These calculated values have been blurred a little, so none is exact.

The approximate r²SCAN with HSE06 band edges functional places the electron barrier height for the YIr–GaN(0001) interface (remark: this method failed its lab check) at 0.61 eV.
Property: electron barrier height; system: SrTiN₂(001) (P4/nmm) contacted by NbIr(110) (P4/mmm) (remark: this method failed a lab check: a barrier's change between two metals on one substrate); approximate r²SCAN+rVV10 with HSE06 band edges value: about -0.3 eV.
Estimated electron barrier height for the IrGe–GaSb(001) interface (remark: this method failed a lab check: a barrier's change between two contacts on one III–V crystal; this method failed a lab check: a barrier's change between two nitrides or other such compounds on Si or Ge) (approximate r²SCAN with HSE06 band edges): 0.0 eV.
The electron barrier height obtained with approximate r²SCAN with HSE06 band edges for the Ti₂N–CdTe(001) interface (remark: this method failed its lab check) is -0.23 eV.
[approximate r²SCAN+rVV10 with HSE06 band edges] The electron barrier height for Fd-3m LaPt2(100) on P-43m Cu3TaSe4(100) (remark: this method failed a lab check: a barrier's change between two metals on one substrate) is about 0.4 eV.
For reference, the approximate r²SCAN with HSE06 band edges electron barrier height for the Ta₃B₄–c-BN(110) interface (remark: this method failed its lab check) is about 2.6 eV.
System: MgTiO₃(0001) with an Ag(111) overlayer; functional: approximate r²SCAN+rVV10 with HSE06 band edges; electron barrier height: about 2.3 eV.
The approximate r²SCAN+rVV10 with HSE06 band edges value of the electron barrier height for monolayer ZrS3 on Ir(100) (remark: the sheet didn't stay whole; this method failed a lab check: a barrier's change between two contacts, against spectra) is -0.1 eV.
The electron barrier height for the Mo₃Si–In₂AsP(001) interface (remark: this method failed a lab check: a barrier's change between two contacts on one III–V crystal; this method failed a lab check: a barrier's change between two nitrides or other such compounds on Si or Ge), according to approximate r²SCAN with HSE06 band edges, is -0.4 eV.
